At the ML-r2SCAN level, trigonal RuRhFe (#164) shows a lead of parallel spins over the best other order of -53 meV per magnetic atom.
According to ML-r2SCAN, W2Ir2GaSb (I-42d) has an electron mass (along c) of 0.40 m_e.
At the ML-r2SCAN level, tetragonal Ca₅Zn₃ (#140) shows a highest plasma frequency of 3.20 eV.
At the ML-r²SCAN shifted to the HSE06 gap level, monoclinic Zn₂GdPO₆ (#15) shows a refractive index at long wavelengths of 1.80.
At the ML-r2SCAN level, tetragonal NaAuF₄ (#140) shows an electron mass (along c) of 2.69 m_e.
At the ML-r2SCAN level, tetragonal LaIr₂GeSi (#129) shows a width of hyperbolic range of 0.000 eV.
At the ML-r2SCAN level, monoclinic ZrVGaO (#12) shows a resistivity times mean free path along worst axis of 78 ×10⁻¹⁶ Ω m².
According to ML-r2SCAN, orthorhombic ScGa (#63) has a vibrational free energy (600 K) of -150 meV/atom.